Estimates for ideal, clean interfaces

[ML-estimated r²SCAN+rVV10] tetragonal Cu2ZnGeTe4 (001)/monoclinic BiVO4 (010) stack: work of separation = 0.5 J/m²
[ML-estimated r²SCAN+rVV10] orthorhombic WTe2 (001)/hexagonal Er (0001) stack: work of separation = 2 J/m²
[ML-estimated r²SCAN+rVV10] Pm-3m PdCu3(100) on Fd-3m LaNi2(100): work of separation = 3.4 J/m²
[ML-estimated r²SCAN+rVV10] cubic YAg (100)/rhombohedral PdCoO2 (01-12) stack: work of separation = 3.9 J/m²
[ML-estimated r²SCAN+rVV10] orthorhombic Sr2Nb2O7 (010)/cubic RbF (100) stack: work of separation = 0.6 J/m²
[ML-estimated r²SCAN+rVV10] tetragonal V3S (100)/cubic ErAs (100) stack: work of separation = 2.3 J/m²
[ML-estimated r²SCAN+rVV10] orthorhombic NiSb2 (010)/cubic Cu (111) stack: work of separation = 1.8 J/m²
[ML-estimated r²SCAN+rVV10] orthorhombic NiB (010)/orthorhombic PtGeSe (010) stack (remark: this method failed a lab check: work of separation): work of separation = 1.4 J/m²
[ML-estimated r²SCAN+rVV10] cubic Cr (110)/tetragonal CoPt (100) stack: work of separation = 4.9 J/m²
[ML-estimated r²SCAN+rVV10] cubic Co2MnAl (100)/cubic Nb (100) stack: work of separation = 4.3 J/m²
[ML-estimated r²SCAN+rVV10] cubic Cs (110)/hexagonal GaN (11-20) stack (remark: this method failed a lab check: work of separation): work of separation = 0.8 J/m²
[ML-estimated r²SCAN+rVV10] hexagonal YB2 (11-20)/cubic HoTe (100) stack: work of separation = 1.6 J/m²
[ML-estimated r²SCAN+rVV10] rhombohedral PtTe (0001)/hexagonal ZrTe (11-20) stack: work of separation = 1.2 J/m²
[ML-estimated r²SCAN+rVV10] Ti(0001) on TaSi2(11−21) (C40 structure) (remark: this method has passed no lab check, and failed one on pairs that react): work of separation = 4.6 J/m²
[ML-estimated r²SCAN+rVV10] tetragonal ZnAl2Te4 (100)/rhombohedral CuGaO2 (01-12) stack: work of separation = 0.3 J/m²
[ML-estimated r²SCAN+rVV10] orthorhombic GdScO3 (001)/orthorhombic La3TaO7 (001) stack: work of separation = 1.7 J/m²